Within ML-r2SCAN+rVV10, C15H16N4O2 (No. 9) is found to have an estimated energy band gap of 2.84 eV. Mg7Hg8TcH8O8 (No. 160) was studied in ML-r2SCAN+rVV10, where its estimated energy band gap equals 0.00 eV. Within ML-r2SCAN meta-GGA, Ba5Sb2O2 (Pnma) is found to have an estimated energy band gap of 1.32 eV. Ti4Ta7Mn (No. 123) was studied in ML-r2SCAN meta-GGA, where its estimated energy band gap equals 0.00 eV.